Machine-learning estimates, not calculations

compound  theory  remark  result
Pm$\bar{3}$m TlCl (100)/Fm$\bar{3}$m HoN (100)  ML-estimated r2SCAN+rVV10  -  work of interfacial separation 0.39 J m⁻²
Zr (0001) on top of SnO$_2$ (110)  ML-estimated r2SCAN+rVV10  this method failed a lab check: a work of adhesion's change between two substrates  work of separation (WoS) 4.62 J m⁻²
Im-3m W(110) on R3m CsGeI3(11-20)  ML-estimated r2SCAN+rVV10  this method failed a lab check: work of separation  work of interfacial separation 1.37 J m⁻²
R$\bar{3}$m PtTe (0001)/Cmcm YSi (001)  ML-estimated r2SCAN+rVV10  -  work of interfacial separation 1.13 J m⁻²
P4/mbm Mo3B2(201) on I4/mmm Bi2O2Te(103)  ML-estimated r2SCAN+rVV10  this method failed a lab check: work of separation  work of interfacial separation 1.96 J m⁻²
Ccce AuSn$_4$ (010)/Pm$\bar{3}$m LaPd$_3$ (100)  ML-estimated r2SCAN+rVV10  -  work of interfacial separation 2.78 J m⁻²
Li (110) on top of Sr-ended SrHfO$_3$ (010)  ML-estimated r2SCAN+rVV10  this method failed a lab check: a work of adhesion's change between two substrates  work of separation (WoS) 0.96 J m⁻²
Im$\bar{3}$m V (100)/P4$_2$/mnm ZnSb$_2$O$_6$ (100)  ML-estimated r2SCAN+rVV10  this method failed a lab check: work of separation  work of interfacial separation 4.57 J m⁻²
P4/nmm BaHCl (001)/P$\bar{4}$2$_1$m BaS$_3$ (001)  ML-estimated r2SCAN+rVV10  -  work of interfacial separation 0.24 J m⁻²
Pm$\bar{3}$m TiIr$_3$ (100)/P6/mmm LaZn$_5$ (0001)  ML-estimated r2SCAN+rVV10  -  work of interfacial separation 4.59 J m⁻²
Cmce Bi$_2$TeO$_6$ (010)/P6$_3$mc ZnO (11$\bar{2}$0)  ML-estimated r2SCAN+rVV10  -  work of interfacial separation 2.22 J m⁻²
I4/mcm W$_5$Si$_3$ (100)/P4/nmm TaMoN (001)  ML-estimated r2SCAN+rVV10  -  work of interfacial separation 1.85 J m⁻²
Cmmm BiTi$_8$O$_7$ (010)/R$\bar{3}$m MoB$_2$ (10$\bar{1}$4)  ML-estimated r2SCAN+rVV10  -  work of interfacial separation 2.77 J m⁻²
Pm$\bar{3}$m YPt$_3$ (110)/P2$_1$/c MoO$_2$ (100)  ML-estimated r2SCAN+rVV10  -  work of interfacial separation 2.1 J m⁻²
P6/mmm YGa$_2$ (10$\bar{1}$1)/P6$_3$/mmc Ti (0001)  ML-estimated r2SCAN+rVV10  -  work of interfacial separation 3.11 J m⁻²
Fm-3m Al(110) on Pmmn CuTe(001)  ML-estimated r2SCAN+rVV10  -  work of interfacial separation 0.52 J m⁻²
film of cubic rubidium hexachloroplatinate (111) on monoclinic manganese phosphorus trisulfide (001)  ML-estimated r2SCAN+rVV10  -  work of interfacial separation 0.22 J m⁻²
Fd-3m LaNi2(111) on Fm-3m BaF2(111)  ML-estimated r2SCAN+rVV10  this method failed a lab check: work of separation  work of interfacial separation 0.7 J m⁻²
P63/mmc Ru(10-11) on P212121 Ag2SiO3(001)  ML-estimated r2SCAN+rVV10  this method failed a lab check: work of separation  work of interfacial separation 2.65 J m⁻²
P4/nmm CaHCl(001) on Pnma NaMgF3(010)  ML-estimated r2SCAN+rVV10  -  work of interfacial separation 0.42 J m⁻²
Im$\bar{3}$m Fe (111)/Pnma Co$_2$Si (001)  ML-estimated r2SCAN+rVV10  -  work of interfacial separation 4.92 J m⁻²
Im$\bar{3}$m Nb (110)/Cmcm ZrTe$_5$ (021)  ML-estimated r2SCAN+rVV10  -  work of interfacial separation 2.35 J m⁻²
Fm$\bar{3}$m ZrN (100)/P6$_3$mc BeO (10$\bar{1}$0)  ML-estimated r2SCAN+rVV10  this method failed a lab check: work of separation  work of interfacial separation 1 J m⁻²
Fm$\bar{3}$m ZrB$_{12}$ (111)/P$\bar{3}$m1 Ta$_2$C (0001)  ML-estimated r2SCAN+rVV10  -  work of interfacial separation 7.82 J m⁻²